Estimates for ideal, clean interfaces

ML-r²SCAN+rVV10 predicts that the ThO₂(111)/Ce(001) interface (remark: this method failed a lab check: a work of adhesion's change between two substrates) has a separation work of 1.4 J m-2.